Estimated by a model fitted to DFT

Crystal, Space group, Case, Functional, Remark, Result
baddeleyite (ZrO2), -, substitutional barium impurity at the zirconium site paired with a substitutional germanium impurity at the zirconium site (Ba_{Zr}–Ge_{Zr}), surrogate HSE06 hybrid DFT, -, binding energy (positive if they attract) (Fermi level at mid-gap) 0.92 eV
α-quartz SiO2, P3221, Re on Si's site next to a vacancy of O, estimated HSE06 hybrid DFT, shallow levels aren't counted, transition level above valence band (+3/+2) 0.76 eV
GaP, -, substitutional sulfur impurity at the phosphorus site paired with a beryllium interstitial (S_{P}–Be_{i}), estimated HSE06 hybrid DFT, shallow levels aren't counted, transition level above valence band (+3/+1) 0.56 eV
GaN, -, iron interstitial paired with interstitial gallium (Fe_{i}–Ga_{i}), ML-predicted HSE06 hybrid DFT, shallow levels aren't counted, transition level below conduction band (+5/+4) 3.11 eV
cuprite Cu2O, -, substitutional beryllium impurity at the copper site paired with a substitutional tellurium impurity at the oxygen site (Be_{Cu}–Te_{O}), ML-estimated HSE06 hybrid DFT, shallow levels aren't counted, transition level above valence band (+1/0) 1.61 eV
cubic diamond (C), -, molybdenum-vacancy complex (Mo_{C}–V_{C}), ML-predicted HSE06 hybrid DFT, -, binding energy (positive if they attract) (Mo_C(+1) + v_C(0) → Mo_C–v_C(+1)) 9.2 eV
zinc-blende InP, F-43m, La on In's site next to interstitial K, ML-estimated HSE06 hybrid DFT, -, binding energy (positive if they attract) (between neutral defects) 0.08 eV
monoclinic Ga2O3, -, substitutional iron impurity at the gallium site paired with a substitutional molybdenum impurity at the gallium site (Fe_{Ga}–Mo_{Ga}), estimated HSE06 hybrid DFT, -, binding energy (positive if they attract) (Fe_Ga(0) + Mo_Ga(+3) → Fe_Ga–Mo_Ga(+3)) -0.03 eV
cubic Sc2O3, -, substitutional calcium impurity at the scandium site paired with a substitutional phosphorus impurity at the scandium site (Ca_{Sc}–P_{Sc}), ML-HSE06 hybrid DFT, -, binding energy (positive if they attract) (Ca_Sc(-1) + P_Sc(+2) → Ca_Sc–P_Sc(+1)) 0.83 eV
rutile GeO2, -, "arsenic diffusing interstitially, +1 charge state", ML-predicted r2SCAN meta-GGA, -, migration barrier 0.78 eV
ZnSe, -, "carbon–vacancy pair moving on the selenium sublattice, neutral", ML-estimated HSE06 hybrid DFT, -, migration barrier 2.01 eV
rutile TiO2, -, "cobalt diffusing interstitially, +2 charge state", surrogate r2SCAN meta-GGA, -, migration barrier 0.82 eV
4H-SiC, P63mc, Mg on Si's site next to interstitial Cr, ML-predicted HSE06 hybrid DFT, shallow levels aren't counted, transition level above valence band (+1/0) 0.55 eV
beta-Si3N4, -, substitutional scandium impurity at the silicon site paired with a beryllium interstitial (Sc_{Si}–Be_{i}), ML-estimated HSE06 hybrid DFT, -, binding energy (positive if they attract) (Sc_Si(-1) + Be_i(0) → Sc_Si–Be_i(-1)) 0.55 eV
rutile SnO2, P42/mnm, F on O's site next to La on Sn's site, surrogate HSE06 hybrid DFT, -, binding energy (positive if they attract) (F_O(+1) + La_Sn(+1) → F_O–La_Sn(+2)) 0.37 eV
m-HfO2, -, substitutional zirconium impurity at the hafnium site paired with a chromium interstitial (Zr_{Hf}–Cr_{i}), surrogate HSE06 hybrid DFT, -, binding energy (positive if they attract) (Zr_Hf(0) + Cr_i(+2) → Zr_Hf–Cr_i(+2)) 0.06 eV
2H-WS2, P63/mmc, substitutional selenium impurity at the sulfur site paired with a substitutional selenium impurity at the sulfur site (Se_{S}–Se_{S}), ML-predicted HSE06 hybrid DFT, -, binding energy (positive if they attract) (Fermi level at the valence band's top) -0.1 eV
zinc-blende GaAs, F-43m, In on Ga's site next to Sr on Ga's site, estimated HSE06 hybrid DFT, -, binding energy (positive if they attract) (In_Ga(0) + Sr_Ga(-1) → In_Ga–Sr_Ga(-1)) -0.03 eV
ZnTe, -, "gallium diffusing interstitially, -1 charge state", ML-r2SCAN meta-GGA, -, migration barrier 0.8 eV
MgO, -, substitutional lithium impurity at the magnesium site paired with a substitutional zinc impurity at the magnesium site (Li_{Mg}–Zn_{Mg}), estimated HSE06 hybrid DFT, -, binding energy (positive if they attract) (between neutral defects) 1.14 eV
wurtzite BeO, -, "arsenic diffusing interstitially, +5 charge state", ML-predicted HSE06 hybrid DFT, -, migration barrier 3.63 eV
Si2N2O, Cmc21, substitutional gallium impurity at the silicon site paired with a substitutional zinc impurity at the silicon site (Ga_{Si}–Zn_{Si}), surrogate HSE06 hybrid DFT, shallow levels aren't counted, transition level below conduction band (+1/0) 6.45 eV
hexagonal BN, -, substitutional beryllium impurity at the boron site paired with a substitutional gallium impurity at the nitrogen site (Be_{B}–Ga_{N}), ML-HSE06 hybrid DFT, -, binding energy (positive if they attract) (Fermi level at the conduction band's bottom) -1.38 eV
zincblende ZnS, -, "nitrogen diffusing interstitially, -3 charge state", ML-r2SCAN meta-GGA, -, migration barrier 1.61 eV